Estimates for ideal, clean interfaces

{"formula": "CdP2(010) deposited on Bi12GeO20(100)", "xc": "ML-estimated r²SCAN+rVV10", "work of separation [J/m²]": 0.81}
{"formula": "CuBSe2(110) deposited on Ba2In2O5(100)", "xc": "ML-estimated r²SCAN+rVV10", "work of separation [J/m²]": 1.63}
{"formula": "AuZn(111) deposited on CaPdF6(01-12)", "xc": "ML-estimated r²SCAN+rVV10", "remark": "this method failed a lab check: work of separation", "work of separation [J/m²]": 2.77}
{"formula": "ThRh3(111) deposited on TmAu(100)", "xc": "ML-estimated r²SCAN+rVV10", "work of separation [J/m²]": 3.51}
{"formula": "Ba3SnO(110) deposited on SrCN2(01-12)", "xc": "ML-estimated r²SCAN+rVV10", "remark": "this method failed a lab check: work of separation", "work of separation [J/m²]": 0.65}
{"formula": "Pnma PtGe(001) on P63/mmc Ru(10-10)", "xc": "ML-estimated r²SCAN+rVV10", "work of separation [J/m²]": 3.5}
{"formula": "Pd(111) deposited on YCuS2(100)", "xc": "ML-estimated r²SCAN+rVV10", "remark": "this method failed a lab check: work of separation", "work of separation [J/m²]": 1.9}
{"formula": "La2SiO5(10-1) deposited on BaTiF6(01-12)", "xc": "ML-estimated r²SCAN+rVV10", "work of separation [J/m²]": 0.81}
{"formula": "CoAl(110) in contact with C(001) (diamond structure)", "xc": "ML-estimated r²SCAN+rVV10", "remark": "this method failed its lab check", "work of separation [J/m²]": 3.11}
{"formula": "LiB3O5(100) deposited on ferroelectric orthorhombic HfO2(110)", "xc": "ML-estimated r²SCAN+rVV10", "work of separation [J/m²]": 1.65}
{"formula": "TiN(001) in contact with W2B(101) (CuAl2 type)", "xc": "ML-estimated r²SCAN+rVV10", "remark": "this method has passed no lab check, and failed one on pairs that react", "work of separation [J/m²]": 2.73}
{"formula": "YZn(110) deposited on YAlO3(110)", "xc": "ML-estimated r²SCAN+rVV10", "remark": "this method failed a lab check: work of separation", "work of separation [J/m²]": 1.87}
{"formula": "P-3m1 Ag2F(01-11) on Fm-3m Al(100)", "xc": "ML-estimated r²SCAN+rVV10", "work of separation [J/m²]": 2.15}
{"formula": "Co2MnGe(100) deposited on LaPt2(100)", "xc": "ML-estimated r²SCAN+rVV10", "work of separation [J/m²]": 3.61}
{"formula": "Pd3B(001) deposited on Ga2Se3(010)", "xc": "ML-estimated r²SCAN+rVV10", "remark": "this method failed a lab check: work of separation", "work of separation [J/m²]": 1.27}
{"formula": "ScTe(10-10) deposited on BaS3(100)", "xc": "ML-estimated r²SCAN+rVV10", "remark": "this method failed a lab check: work of separation", "work of separation [J/m²]": 1.02}
{"formula": "Sr2Nb2O7(010) deposited on Sb2S3(100)", "xc": "ML-estimated r²SCAN+rVV10", "work of separation [J/m²]": 0.29}
{"formula": "rhombohedral LaAlO3(11-20) deposited on cubic GaN(110)", "xc": "ML-estimated r²SCAN+rVV10", "work of separation [J/m²]": 2.42}
{"formula": "F-43m InP(110) on Pnnm CaCl2(110)", "xc": "ML-estimated r²SCAN+rVV10", "work of separation [J/m²]": 0.35}
{"formula": "Pt(111) in contact with TiAl-ended Ti3AlN(111) (antiperovskite type)", "xc": "ML-estimated r²SCAN+rVV10", "remark": "this method has passed no lab check, and failed one on pairs that react", "work of separation [J/m²]": 5.85}
{"formula": "Ta2N(0001) deposited on InSb(100)", "xc": "ML-estimated r²SCAN+rVV10", "remark": "this method failed a lab check: work of separation", "work of separation [J/m²]": 2.75}
{"formula": "Pmn21 TaIrTe4(001) on Pnma Ru2Si(100)", "xc": "ML-estimated r²SCAN+rVV10", "work of separation [J/m²]": 1.94}
{"formula": "ZrSi2(010) deposited on RbNdO2(0001)", "xc": "ML-estimated r²SCAN+rVV10", "remark": "this method failed a lab check: work of separation", "work of separation [J/m²]": 0.58}
{"formula": "P4/mcc TaTe4(100) on P-4m2 InGaP2(100) [zincblende (110)]", "xc": "ML-estimated r²SCAN+rVV10", "remark": "this method failed a lab check: work of separation", "work of separation [J/m²]": 0.45}
{"formula": "W(110) in contact with SrMoO4(112) (scheelite type)", "xc": "ML-estimated r²SCAN+rVV10", "remark": "this method failed a lab check: a work of adhesion's change between two substrates", "work of separation [J/m²]": 1.2}
{"formula": "NdBO3(101) deposited on monoclinic HfZrO4(001) [ferroelectric hafnia (100)]", "xc": "ML-estimated r²SCAN+rVV10", "work of separation [J/m²]": 1.67}
{"formula": "Ti3Al(0001) deposited on BaGeF6(01-12)", "xc": "ML-estimated r²SCAN+rVV10", "remark": "this method failed a lab check: work of separation", "work of separation [J/m²]": 1.33}
{"formula": "CuGaS2(103) deposited on CaSO4(010)", "xc": "ML-estimated r²SCAN+rVV10", "work of separation [J/m²]": 0.34}
{"formula": "Fm-3m Ir(100) on I-4 Cu2ZnSnS4(001)", "xc": "ML-estimated r²SCAN+rVV10", "remark": "this method failed a lab check: work of separation", "work of separation [J/m²]": 2.34}
{"formula": "V3Sn(100) deposited on In(001)", "xc": "ML-estimated r²SCAN+rVV10", "work of separation [J/m²]": 2.11}
{"formula": "Hf3Al3C5(0001) deposited on Cd(10-10)", "xc": "ML-estimated r²SCAN+rVV10", "work of separation [J/m²]": 1.97}
{"formula": "GaS(0001) deposited on ZnF2(100)", "xc": "ML-estimated r²SCAN+rVV10", "work of separation [J/m²]": 0.31}